Rough figures, taken from calculations and perturbed at random.

Approximate r2SCAN | Mn migration by the vacancy mechanism in CoSi2 (Fm-3m, fluorite-type, on Co's site, paired with a vacancy of Co) (remark: The search reached its limit of time before it had tried every likely hop, so a lower path is likelier than usual) | migration energy along at least the [0 1 1] direction | about 2.5 eV
As for platinum interstitial migration in cubic SiC (carborundum) (F-43m, 3C, net charge 0), the migration barrier in all three dimensions with approximate HSE06 comes out at 2.44 eV.
The entry for helium interstitial migration in hexagonal WSe2 (tungsten(IV) selenide) (P6_3/mmc, bulk 2H, net charge 0) records the approximate r2SCAN migration barrier in the (0 0 1) plane as about 0.89 eV.
What does approximate HSE06 give for the migration barrier in the (0 0 1) plane of Co migration by the interstitial mechanism in BeO (P63mc, wurtzite, charge +1, unpaired electrons: 2)? 1.0 eV.
Based on approximate HSE06, the migration barrier in all three dimensions for silver interstitial migration in rhombohedral LaAlO3 (lanthanum aluminium oxide) (R-3c, rhombohedral, doubly positive, unpaired electrons: 1) is estimated at about 1.71 eV.
Using approximate r2SCAN, we find that the migration barrier in the (0 0 1) plane for helium interstitial migration in trigonal La2O3 (lanthanum sesquioxide) (P-3m1, hexagonal, net charge 0) (remark: The lowest form's or the saddle's largest moves, in the smaller cell and then in HSE06, add up to over 0.8 Å, so HSE06's value is less sure) is about 1.3 eV.
Approximate r2SCAN | Si migration by the vacancy mechanism in CaF2 (Fm-3m, fluorite-type, on Ca's site, paired with a vacancy of Ca, charge 0) | migration barrier in all three dimensions | about 1.82 eV
Turning to sulfur interstitial migration in tetragonal TiO2 (titanium(IV) oxide) (I4_1/amd, anatase, doubly positive), the approximate r2SCAN migration barrier in all three dimensions amounts to about 0.9 eV.
In the case of molybdenum-vacancy-assisted migration of molybdenum-site zirconium in cubic Mo (molybdenum) (Im-3m, bcc), the migration barrier in all three dimensions from approximate r2SCAN is 1.58 eV.
The migration energy barrier along the [0 0 1] direction for nitrogen interstitial migration in hexagonal Ru (elemental ruthenium) (P6_3/mmc, hcp), according to approximate r2SCAN, is 0.75 eV.
Evaluating the migration barrier in all three dimensions for zirconium-vacancy-assisted migration of zirconium-site palladium in cubic ZrN (zirconium(III) nitride) (Fm-3m, rock-salt) with approximate r2SCAN gives about 3.14 eV.
Based on approximate HSE06, the migration barrier in all three dimensions for indium interstitial migration in cubic GaSb (gallium(III) antimonide) (F-43m, zinc-blende, singly positive) is estimated at about 1.34 eV.
For the migration energy barrier along the [0 0 1] direction for gallium interstitial migration in tetragonal TiO2 (titanium(IV) oxide) (P4_2/mnm, rutile, triply positive), the approximate HSE06 value is 0.11 eV.
The approximate HSE06 migration barrier in the (0 0 1) plane for La migration by the interstitial mechanism in AlN (P63mc, wurtzite, charge +3) (remark: In r2SCAN a form with the displaced host atom further from the guest, or the host further rearranged, lies up to 1.0 eV below the lowest compact form) is 1.96 eV.
The migration barrier in the (0 0 1) plane that approximate HSE06 assigns to zirconium interstitial migration in hexagonal GaN (gallium mononitride) (P6_3mc, wurtzite, net charge +4) (remark: In r2SCAN a form with the displaced host atom further from the guest, or the host further rearranged, lies up to 0.2 eV below the lowest compact form) is 1.7 eV.
According to approximate HSE06, the migration energy barrier along the [0 0 1] direction for C migration by the vacancy mechanism in GeO2 (P3121, α-quartz, on O's site, paired with a vacancy of O, charge -2) equals 3.14 eV.
